Properties predicted by machine learning:

Within ML-r2SCAN meta-GGA, N solute in Pd at 550 K is found to have a grain boundary segregation free energy of -0.38 eV.

Within ML-r2SCAN meta-GGA, V in Pd at 500 K is found to have a grain boundary segregation free energy of -0.10 eV.

Within ML-r2SCAN meta-GGA, Hg solute in Al at 700 K is found to have a grain boundary segregation free energy of -0.42 eV.

Within ML-r2SCAN meta-GGA, Se solute in Cu at 700 K is found to have a grain boundary segregation free energy of -0.80 eV.

Within ML-r2SCAN meta-GGA, F solute in Co at 450 K is found to have a grain boundary segregation free energy of -1.32 eV.

S solute in W at 800 K was studied in ML-r2SCAN meta-GGA, where its grain boundary segregation free energy equals -2.89 eV.

Within ML-r2SCAN meta-GGA, Cd solute in W at 500 K is found to have a grain boundary segregation free energy of -1.46 eV.

Within ML-r2SCAN meta-GGA, Hf solute in Al at 400 K is found to have a grain boundary segregation free energy of -0.35 eV.

Ga solute in Ir at 500 K was studied in ML-r2SCAN meta-GGA, where its grain boundary segregation free energy equals -0.44 eV.

Within ML-r2SCAN meta-GGA, Mg in W at 500 K is found to have a grain boundary segregation free energy of -0.80 eV.

Be solute in W at 500 K was studied in ML-r2SCAN meta-GGA, where its grain boundary segregation free energy equals -1.86 eV.

As solute in Al at 700 K was studied in ML-r2SCAN meta-GGA, where its grain boundary segregation free energy equals -0.47 eV.